Compound; Symmetry; System; Functional; Remark; Result
Fe6S11Re; P1; -; ML-hybrid DFT (HSE06); -; predicted band gap 1.02 eV
Zr3In on amorphous HfO2; -; -; ML-DFT (r2SCAN); "a learned potential made the glass; this method failed a lab check"; effective work function 3.52 eV
InP(001) covered by TiFe; -; -; ML-DFT (r2SCAN); -; interface energy 0.21 J/m²
Na3AcP2; P-3m1; -; ML-hybrid DFT (HSE06); -; predicted band gap 1.62 eV
amorphous SiO2-Y2O3-Ta2O5 (molar ratio 91.3:4.9:3.8); -; -; ML-hybrid DFT (HSE06); a learned potential made the glass; predicted gap with tail states 5.69 eV
Be2IrO4; I-42d; -; ML-DFT (r2SCAN); -; shear modulus 90 GPa
CaMg7O24; C2; (1 0 0) face, from the bulk band edges; ML-r²SCAN+rVV10; -; ionization potential 5.77 eV
RbCaAcCl6; P-31c; -; ML-r²SCAN+rVV10; -; mean electron effective mass 0.83 electron masses
YZn2Ga2Ag9Au2; I4/mmm; -; ML-DFT (r2SCAN); -; shear modulus 25.0 GPa
Ca2TiGe3O10; R3m; -; ML-hybrid DFT (HSE06); -; electronic permittivity 3.70
ordered Mg0.5Hg0.25Cd0.25Te; I-42m; -; ML-DFT (PBEsol); -; formation energy -0.51 eV per atom
SrLa2MgTaSi6; P1; -; ML-DFT (r2SCAN); -; shear modulus 52 GPa